# Approximate values from a learned model

1. Cr–B glass (55 at.% Cr and 45 at.% B): ML-r2SCAN (remark: a learned potential made the glass; the modulus is about 15% above a fully relaxed glass's) E-modulus 258 GPa
2. amorphous Te66Ta34 oxide: ML-r2SCAN+rVV10 (remark: a learned potential made the glass) E-modulus 59 GPa
3. HfWOx glass (Hf:W = 92:8): ML-r2SCAN+rVV10 (remark: a learned potential made the glass) E-modulus 133 GPa
4. Co–N–H glass (45 at.% Co, 24 at.% N and 31 at.% H, mass density 2.492 g cm⁻³): ML-r2SCAN+rVV10 (remark: a learned potential made the glass) E-modulus 201 GPa
5. SiAlHfOx glass (Si:Al:Hf = 49:32:19): ML-r2SCAN+rVV10 (remark: a learned potential made the glass) E-modulus 92 GPa
6. Ti–Ni–Si glass (69 at.% Ti, 16 at.% Ni and 15 at.% Si): ML-r2SCAN (remark: a learned potential made the glass; the modulus is about 15% above a fully relaxed glass's) E-modulus 121 GPa
7. SiCN glass (atomic ratio Si:C:N = 5:90:5, mass density 2.926 g cm⁻³): ML-r2SCAN+rVV10 (remark: a learned potential made the glass) E-modulus 524 GPa
8. BiPbAlOx glass (Bi:Pb:Al = 71:23:6): ML-r2SCAN+rVV10 (remark: a learned potential made the glass) E-modulus 34.9 GPa
9. ZnSnHfOx glass (Zn:Sn:Hf = 51:29:20): ML-r2SCAN+rVV10 (remark: a learned potential made the glass) E-modulus 117 GPa
10. Co–Ni–Zr glass (55 at.% Co, 32 at.% Ni and 13 at.% Zr): ML-r2SCAN (remark: a learned potential made the glass; the modulus is about 15% above a fully relaxed glass's) E-modulus 139 GPa
11. Ge–Te–Se glass (13 at.% Ge, 48 at.% Te and 39 at.% Se): ML-r2SCAN+rVV10 (remark: a learned potential made the glass) E-modulus 16.7 GPa
12. Ge–Sb–Se glass (13 at.% Ge, 53 at.% Sb and 34 at.% Se): ML-r2SCAN+rVV10 (remark: a learned potential made the glass) E-modulus 27.5 GPa
13. amorphous Si74Zr26 oxynitride with 15% N: ML-r2SCAN+rVV10 (remark: a learned potential made the glass) E-modulus 91 GPa
14. AlGaInSiOx glass (Al:Ga:In:Si = 55:28:9:8): ML-r2SCAN+rVV10 (remark: a learned potential made the glass) E-modulus 131 GPa
15. BaYOx glass (Ba:Y = 90:10): ML-r2SCAN+rVV10 (remark: a learned potential made the glass) E-modulus 39.1 GPa
16. amorphous Zr72Hf28 oxynitride with 95% N: ML-r2SCAN+rVV10 (remark: a learned potential made the glass) E-modulus 162 GPa
17. amorphous Zr38Ti30Hf21La11 oxide: ML-r2SCAN+rVV10 (remark: a learned potential made the glass) E-modulus 127 GPa
18. amorphous Si86Al8Na6 oxide: ML-r2SCAN+rVV10 (remark: a learned potential made the glass) E-modulus 68 GPa
19. SiSrBOx glass (Si:Sr:B = 64:28:8): ML-r2SCAN+rVV10 (remark: a learned potential made the glass) E-modulus 58 GPa
20. Ge–As–Sb–S glass (53 at.% Ge, 15 at.% As, 3 at.% Sb and 29 at.% S): ML-r2SCAN+rVV10 (remark: a learned potential made the glass) E-modulus 48.7 GPa
21. Ag–As–Sb–S glass (18 at.% Ag, 11 at.% As, 19 at.% Sb and 52 at.% S): ML-r2SCAN+rVV10 (remark: a learned potential made the glass) E-modulus 26.8 GPa
22. amorphous Zn38Ga26Sn19Se17 oxide: ML-r2SCAN+rVV10 (remark: a learned potential made the glass) E-modulus 94 GPa
23. indium gallium aluminum oxide glass (Ga/(In+Ga+Al) = 0.35, Al/(In+Ga+Al) = 0.11): ML-r2SCAN+rVV10 (remark: a learned potential made the glass) E-modulus 113 GPa
24. TaZrBiOx glass (Ta:Zr:Bi = 53:40:7): ML-r2SCAN+rVV10 (remark: a learned potential made the glass) E-modulus 105 GPa